# Properties predicted by machine learning

[ML-r2SCAN+rVV10] K3BIrC6N7 in Pbcn, (111) surface: IP = 5.7 eV
[ML-DFT (r2SCAN)] BaEr2Se4 in Pnma, (100) surface (remark: 4f levels left out): IP = 4.5 eV
[ML-DFT (r2SCAN)] AlMgYSiO6(011) in Ibca: IP = 5.8 eV
[ML-DFT (r2SCAN)] TaBi2AgTe2O10(11-1) in P-1: IP = 5.3 eV
[ML-r2SCAN+U] Zn2NiSeO6 in C2/c, (100) surface: IP = 6.5 eV
[ML-r2SCAN+rVV10] GaInZnSe4(101) in P2_1/m: IP = 6.0 eV
[ML-r2SCAN+rVV10] InScS2(0001) in R-3m: IP = 4.6 eV
[ML-r2SCAN+rVV10] CaYGaO4 in Pnma, (100) surface: IP = 4.5 eV
[ML-r2SCAN+rVV10] Be3GeAs2Te2(112) in P-4m2: IP = 5.3 eV
[ML-DFT (PBEsol)] Ba8Zr3Ta4O24 in R-3m, (10-14) surface: IP = 4.4 eV
[ML-DFT (r2SCAN)] K6O(PO4)Cl in F-43m, (311) surface: IP = 2.4 eV
[ML-DFT (r2SCAN)] Zr6SiF8Cl4 in P-1, (001) surface: IP = 4.2 eV
[ML-DFT (r2SCAN)] KHfO5As(010) in Pna2_1: IP = 5.9 eV
[ML-DFT (r2SCAN)] Hg2Zn2Ag2Tl3LiS10(011) in C222: IP = 5.8 eV
[ML-DFT (r2SCAN)] AlLa3O6(110) in Cmc2_1: IP = 4.8 eV
[ML-DFT (r2SCAN)] banalsite (Al4BaNa2Si4O16) in Iba2, (010) surface plane: IP = 6.3 eV
[ML-r2SCAN+rVV10] Mg2IBr3 in P-3m1, (10-10) surface: IP = 7.0 eV
[ML-DFT (r2SCAN)] VCdO3Cl(001) in Pnma: IP = 8.2 eV
[ML-DFT (r2SCAN)] YNa3I6(13-1) in C2: IP = 6.5 eV
[ML-DFT (r2SCAN)] SrMgGe3O8 in R-3m, (0001) surface: IP = 4.1 eV
[ML-r2SCAN+rVV10] Bi2TlBa2H(012) in P2_12_12_1: IP = 3.7 eV
[ML-r2SCAN+rVV10] SnAu2TeS2(110) in Imm2: IP = 5.6 eV
[ML-r2SCAN+D3] SnZrAg2Se4(010) in P2/c: IP = 5.0 eV
[ML-r2SCAN+rVV10] Y2Se2S in Immm, (110) surface: IP = 5.7 eV